Estimates, from a fitted model

For each compound: ML-estimated band gap energy [eV]; ML-estimated characteristic Debye temperature [kelvins]
Cs0.02K0.98AlS2 4.47 256
Ge₀.₈₃Sn₀.₁₇Te 0.59 198
Rb0.7Cs0.3LiBr2 6.47 157
Pb₀.₉Sr₀.₁S 0.91 201
Rb3Hf2P5S18 (Cc) 2.76 201
ZnAlBO₄ 6.20 740
KMgAs₀.₀₂P₀.₉₈ 1.83 370
Al₀.₃₆In₀.₆₄As 1.23 279